Properties predicted by machine learning for materials that may not exist (not first-principles results)

Compound & Theory & Remark & Result \\
\hline
SrSn0.75Ge0.25O3/SrZr0.5Sn0.5O3 on La0.5Y0.5Ga0.75In0.25O3(001) & an ML model of a dielectric-dependent hybrid + spin-orbit coupling & this method failed a lab check & conduction band step from SrSn0.75Ge0.25O3 to SrZr0.5Sn0.5O3 2.64 eV \\
La0.5Y0.5InO3/BiAl0.5Y0.5O3 heterojunction, strained to Ca0.5Pb0.5TiO3 (001) & an ML model of a dielectric-dependent hybrid + spin-orbit coupling & this method failed a lab check & conduction band step from La0.5Y0.5InO3 to BiAl0.5Y0.5O3 -0.94 eV \\